Estimates, from a fitted model

Columns: ML-estimated fundamental gap [eV]; ML-estimated bulk modulus B [GPa]; ML-estimated shear modulus [GPa]
K2Al3TlSe6 = 2.47 20.6 11.4
La0.97Pr0.03I3 = 3.26 24.3 12.1
Ir2Ti2.64Sn0.36Se3 = 1.06 126 48.9
K2CsWF6 = 3.37 34.9 14.1
CdBiS2F = 1.44 57 25.1
NaCoI3 = 2.41 14.1 6.2
CrMgO6Sr2 = 1.52 132 67
EuMgGeSe4 = 2.12 38.4 19.3